# ML estimates for materials that may not exist (not simulated directly)

Within ML-HSE06 hybrid DFT, Ba7HfN6 (Pbcn) is found to have a predicted Eg^dir (with SOC) of 1.85 eV. Within ML-r2SCAN with HSE06's shift, a-Ge0.84Ti0.09Y0.07O1.108N0.571 (remark: a learned potential made the glass; this method failed a lab check) is found to have a n at 633 nm of 1.992.